Predictions of a model fitted to DFT

YSn4 [Cmcm, #63] was studied in ML-DFT (r2SCAN), where its universal anisotropy index equals 0.6.
Within ML-DFT (r2SCAN), Pb2BiAlS5 [Cmc21] is found to have a universal anisotropy index of 1.2.
Sr2BSe4 [P21/m, #11] was studied in ML-r2SCAN+rVV10, where its universal anisotropy index equals 1.1.
Within ML-DFT (r2SCAN), CdZn3S4 [I-42m, #121] is found to have a universal anisotropy index of 0.9.
TaMnZn [Imma, #74] was studied in ML-DFT (r2SCAN), where its universal anisotropy index equals 0.10.
Sm2Ge2O7 [Fd-3m] was studied in ML-DFT (r2SCAN), where its universal anisotropy index equals 0.04.
Within ML-DFT (r2SCAN), Au2Sb3 [P63/mmc, #194] is found to have a universal anisotropy index of 1.2.
Hf3Tc2Ni [P-3m1] was studied in ML-DFT (r2SCAN), where its universal anisotropy index equals 0.16.
Within ML-DFT (r2SCAN), CuInTeS [Cc, #9] is found to have a universal anisotropy index of 0.9.
Within ML-r2SCAN+rVV10, manganese (Mn) [Cmce, #64] is found to have a universal anisotropy index of 1.0.
SrPtAgIn [R3m, #160] was studied in ML-DFT (r2SCAN), where its universal anisotropy index equals 0.8.
Within ML-r2SCAN+rVV10, BaP15 [P-1, #2] is found to have a universal anisotropy index of 2.5.
Within ML-DFT (r2SCAN), Ti3Co4Ga4 [Immm, #71] is found to have a universal anisotropy index of 0.9.
Within ML-DFT (r2SCAN), Hf2ZnRh3Ga2 [F-43m] is found to have a universal anisotropy index of 3.
La2Ag3RuSi4 [P-4m2, #115] was studied in ML-DFT (r2SCAN), where its universal anisotropy index equals 0.3.
Within ML-DFT (r2SCAN), Pt5In2Zr4 [Cm, #8] is found to have a universal anisotropy index of 0.7.
Within ML-r2SCAN+rVV10, Y18InGa2As6S9 [C2/m] is found to have a universal anisotropy index of 0.6.
Within ML-r2SCAN+U, MgBeZn4H10 [Pbam, #55] is found to have a universal anisotropy index of 0.7.
Within ML-r2SCAN+U, Ca2BPO6 [P21/c] is found to have a universal anisotropy index of 0.5.
SrYGe2 [Amm2, #38] was studied in ML-DFT (r2SCAN), where its universal anisotropy index equals 0.3.
Within ML-DFT (r2SCAN), ZrTaTiMn8Ir [P-4m2, #115] is found to have a universal anisotropy index of 0.06.
Fe2Cu3In [P63/mmc] was studied in ML-DFT (r2SCAN), where its universal anisotropy index equals 0.6.
Hf3Nb4GaRh16 [Cmmm, #65] was studied in ML-DFT (r2SCAN), where its universal anisotropy index equals 0.3.
Ni2CuS [Fm-3m, #225] was studied in ML-DFT (r2SCAN), where its universal anisotropy index equals 1.9.